| Crystal | Space group | Functional | Remark | Predicted E$_{g}$ [eV] |
|---|---|---|---|---|
| SrCaPoO | P2$_{1}$/m, No. 11 | ML-HSE06 | - | 2.30 |
| Cs2KRh2Cl9 | P-3m1 | ML-HSE06 | - | 3.11 |
| La$_{5}$Sc$_{3}$Se$_{8}$ (lanthanum scandium selenide) | R$\bar{3}$m, No. 166 | ML-HSE06 | - | 0.00 |
| PdGa$_{2}$Te$_{4}$ (palladium gallium telluride) | P3m1, No. 156 | ML-HSE06 | - | 0.06 |
| Mg$_{3}$ScN$_{3}$ (magnesium scandium nitride) | Pnma, No. 62 | ML-HSE06 | - | 2.93 |
| TlGa$_{15}$N$_{16}$ (thallium gallium nitride) | Im$\bar{3}$m, No. 229 | ML-HSE06 | - | 1.38 |
| Ba$_{3}$Y$_{6}$Tl$_{7}$Si$_{12}$Pt$_{9}$Pb$_{5}$ | P3m1, No. 156 | ML-HSE06 | - | 0.00 |
| ReTcS$_{4}$ (rhenium technetium sulfide) | P$\bar{1}$, No. 2 | ML-HSE06 | - | 1.45 |
| RuOsTe$_{4}$ (ruthenium osmium telluride) | P2/m, No. 10 | ML-HSE06 | - | 1.05 |
| Li$_{2}$BiTaO$_{6}$ (lithium bismuth tantalum oxide) | P2/c, No. 13 | ML-HSE06 | - | 3.12 |
| PrAgS$_{2}$ (praseodymium silver sulfide) | P2$_{1}$/c, No. 14 | ML-DD-r2SCANH with spin-orbit coupling | 4f levels left out | 2.30 |
| C$_{10}$H$_{9}$Ti$_{3}$OS | P$\bar{1}$, No. 2 | ML-HSE06 | - | 1.74 |
| Rb$_{5}$Ti$_{3}$ON$_{5}$ | Ima2, No. 46 | ML-HSE06 | - | 2.81 |
| Si8Sb2As2Se3S3 | P-3m1 | ML-HSE06 | - | 0.51 |
| MnW$_{2}$O$_{2}$Se$_{3}$ | I4/mmm, No. 139 | ML-HSE06 | - | 0.45 |
| Mg$_{3}$Bi$_{2}$ intermetallic | I$\bar{4}$2d, No. 122 | ML-HSE06 | - | 0.64 |